Machine-learning estimates for real and hypothetical materials

ML-r2SCAN predicts that La2IrNaGe4 (space group Amm2, no. 38) has a cohesive energy with spin-orbit coupling of 4.50 eV/atom. ML-r2SCAN+rVV10 gives BaAg2TeSe (space group P-1, no. 2) a cohesive energy with spin-orbit coupling of 3.65 eV/atom. ML-r2SCAN gives CsAcF4 (space group Pbam, no. 55) a cohesive energy with spin-orbit coupling of 5.27 eV/atom. ML-r2SCAN predicts that Sr2SnPt3O5 (space group Pc, no. 7) has a cohesive energy with spin-orbit coupling of 4.96 eV/atom. ML-r2SCAN+rVV10 predicts that Cs3Bi2Br5Cl2 (space group I4/mmm, no. 139) has a cohesive energy with spin-orbit coupling of 2.74 eV/atom. ML-r2SCAN predicts that CoPdGa2 (space group P4/mmm, no. 123) has a cohesive energy with spin-orbit coupling of 3.96 eV/atom. ML-r2SCAN gives YPt5Fe2 (space group Immm) a cohesive energy with spin-orbit coupling of 5.46 eV/atom. ML-r2SCAN+rVV10 predicts that RbNb12GaI22 (space group P-3m1, no. 164) has a cohesive energy with spin-orbit coupling of 3.73 eV/atom.